# Output of a DFT surrogate for possibly hypothetical materials (not first-principles results)

compound & space group & case & method & remark & result \\
\hline
tetragonal Bi$_{13}$O$_{16}$ (bismuth oxide) & I-42m & - & ML-r2SCAN+U & - & bulk modulus 47.0 GPa \\
amorphous Zr$_{0.45}$Hf$_{0.32}$Ca$_{0.19}$Cu$_{0.04}$ alloy & - & - & ML-DFT (r2SCAN) & a learned potential made the glass & formation energy 0.21 eV/atom \\
orthorhombic MgAlGaSiO$_{6}$(001) slab & Pbca & from the bulk band edges & ML-DFT (r2SCAN) & - & ionization energy 7.89 eV \\
Pd$_{3}$S (110)/NaInSe$_{2}$ (11-20) & - & - & ML-r2SCAN+rVV10 & this method failed a lab check & work of separation 1.35 J/m² \\
a-SiO$_{2}$/a-HfO$_{2}$ heterostructure with a ternary oxide interlayer of 75 cation% Ba and 25 cation% P & - & - & ML-DFT (r2SCAN) & a learned potential made the glass; this method failed a lab check; the HfO2 is largely crystalline & threshold shift -1.179 V \\
cubic Cs$_{3}$AlF$_{6}$ (cesium aluminum fluoride) & Fm-3m & - & ML-DFT (r2SCAN) & - & electronic permittivity by r2SCAN 2.18 \\
a-Zn$_{0.61}$Ga$_{0.32}$Ge$_{0.07}$O$_{1.23}$ & - & - & ML-DFT (r2SCAN) & a learned potential made the glass & static dielectric constant 11.9 \\
triclinic Li$_{2}$Mg$_{14}$Fe$_{2}$SnTe$_{16}$Se$_{4}$ & P1 & - & ML-r2SCAN+rVV10 & - & bulk modulus 34.9 GPa \\
junction between KNbO$_{3}$ and La$_{0.5}$Y$_{0.5}$Al$_{0.75}$Sc$_{0.25}$O$_{3}$ (substrate: PrScO$_{3}$(001)) & - & - & an ML model of a dielectric-dependent hybrid + spin-orbit coupling & this method failed a lab check & electron barrier from the first layer into the second 3.45 eV \\
orthorhombic Mg$_{6}$In$_{2}$Ga intermetallic & Immm & - & ML-DFT (r2SCAN) & - & bulk modulus 43.5 GPa \\
tetragonal SrMgGe$_{2}$Au$_{2}$S$_{5}$(110) slab & P4$_{1}$ & - & ML-r2SCAN+rVV10 & - & ionization energy 5.38 eV \\
ML PtSe$_{2}$ on a Hf (0001) electrode & - & - & ML-r2SCAN+rVV10 & - & unrelaxed work of separation 3.02 J/m² \\
monoclinic Ga$_{2}$NiMnO$_{6}$ (gallium nickel manganese oxide) & P2$_{1}$/c & (010) surface & ML-DFT (r2SCAN) & - & ionization energy 6.42 eV \\
trigonal Zn$_{5}$SeS$_{4}$ & P3m1 & - & ML-DFT (r2SCAN) & - & electronic permittivity by r2SCAN 5.57 \\
Ru (0001) bonded to WB (110) & - & - & ML-r2SCAN+rVV10 & this method failed a lab check & work of separation 4.74 J/m² \\
orthorhombic CeCuGe$_{2}$ (cerium copper germanide) & Cmcm & - & ML-DFT (r2SCAN) & - & phonon-limited resistivity at 300 K 45.1 μΩ cm \\
monoclinic Te$_{4}$PtZn$_{5}$ & C2/m & - & ML-DFT (r2SCAN) & - & plasma frequency 1.48 eV \\
ML GaS on a Pb (111) electrode & - & - & ML-r2SCAN+rVV10 with HSE06 band edges & this method failed a lab check & electron barrier 0.45 eV \\
Nb2CuAg2Pd15 & P4/mmm & (001) surface & ML-RPBE & - & adsorption energy of H by RPBE -0.25 eV \\
hexagonal Sc$_{2}$CO & P6$_{3}$mc & - & ML-DFT (r2SCAN) & without LO-TO splitting & top optical phonon 655 cm-1 \\
Sr(001) on Si3N4(0001) (α-silicon nitride structure) & - & - & ML-r2SCAN+rVV10 with HSE06 band edges & - & electron barrier 3.17 eV \\
amorphous Si58Al42 oxynitride with 37% N & - & - & ML-DFT (r2SCAN) & a learned potential made the glass & formation energy -2.23 eV/atom \\
monoclinic Sr(IO$_{3}$)$_{2}$(100) slab & P2$_{1}$ & from the bulk band edges & ML-hybrid DFT (HSE06) & - & ionization energy 7.88 eV \\
monoclinic LaU$_{2}$Se$_{5}$ (lanthanum uranium selenide) & P2$_{1}$/c & - & ML-hybrid DFT (HSE06) & - & estimated band gap 1.17 eV \\